These calculated values have been blurred a little, so none is exact

* HfO2 (P21/c), N migration by the interstitial mechanism, monoclinic, charge -3: approximate r²SCAN (remark: The r2SCAN search in 96 sites also met a path whose top is at only about 1.3 eV) migration energy for two-dimensional diffusion in the (1 0 0) plane 2.19 eV
* calcium fluoride (Fm-3m, No. 225), interstitial Ge diffusion, fluorite-type, neutral: approximate HSE migration barrier for 3D diffusion 0.97 eV
* gallium phosphide (F-43m, No. 216), interstitial Ti diffusion, zinc-blende, +1 charge state, unpaired electrons: 3: approximate r²SCAN migration barrier for 3D diffusion 1.73 eV
* ordered Si₀.₅Ge₀.₅ (F-43m, No. 216), interstitial Sn diffusion, ordered zinc-blende, neutral: approximate r²SCAN migration barrier for 3D diffusion 1.16 eV
* lanthanum oxide (P-3m1, No. 164), interstitial C diffusion, hexagonal, -2 charge state: approximate r²SCAN migration energy for two-dimensional diffusion in the (0 0 1) plane 1.68 eV
* alumina (R-3c, No. 167), interstitial Ag diffusion, corundum, +1 charge state: approximate HSE migration energy for two-dimensional diffusion in the (0 0 1) plane 1.52 eV
* zirconium silicate (I4₁/amd, No. 141), diffusion of O-site Cl via O vacancies, zircon-type, +3 charge state: approximate r²SCAN migration barrier for 3D diffusion 2.97 eV
* titanium nitride (Fm-3m, No. 225), diffusion of N-site F via N vacancies, rock-salt: approximate r²SCAN migration barrier for 3D diffusion 2.63 eV
* yttrium oxyfluoride (R-3m, No. 166), interstitial Cr diffusion, rhombohedral, +3 charge state, unpaired electrons: 3: approximate r²SCAN (remark: r2SCAN's barrier changed by +0.56 eV from the smaller supercell to the larger, so it may not be converged in the cell's size; In r2SCAN the search met a form with two or more host atoms on other elements' sites, 2.6 eV under the path's top) migration energy for two-dimensional diffusion in the (0 0 1) plane 3.33 eV